# Approximate values from a learned model for real and hypothetical materials

We ran ML-DD-r²SCANH with spin-orbit coupling on W7MoSe16 (#187) and found that its predicted energy band gap is 1.36 eV.

We ran ML-G0W0 with spin-orbit coupling on SrBa(CO3)2 (P21/m) and found that its predicted energy band gap is 8.21 eV.

When TaH3C2O4F6 (P1) is calculated with ML-HSE06, the predicted energy band gap is 6.08 eV.

We ran ML-HSE06 on LiMg3ZnSi2S7 (#1) and found that its predicted energy band gap is 2.77 eV.